# ML estimates for materials that may not exist

Calculations on LaS on Si(111) with ML-r²SCAN with HSE06 band edges (remark: this method failed a lab check) yield an n-type SBH of 0.6 eV.
With ML-r²SCAN with HSE06 band edges, we obtain for a V3Sb contact to 3C-SiC(001) (remark: this method failed a lab check) an n-type SBH of 0.3 eV.